These calculated values have been blurred a little, so none is exact

{"formula": "polar orthorhombic HfO2", "case": "Hf monovacancy directly beside the H_i defect", "xc": "approximate HSE06", "remark": "v_Hf–H_i(-5) may not be converged; v_Hf(-4) may not be converged; v_Hf can rearrange into a lower defect", "energy gain upon v_Hf(-4) + H_i(-1) → v_Hf–H_i(-5) [eV]": 0.02}
{"formula": "silicon", "case": "Au_Si-Te_Si pair", "xc": "approximate HSE06", "binding energy evaluated at mid-gap [eV]": 1.2}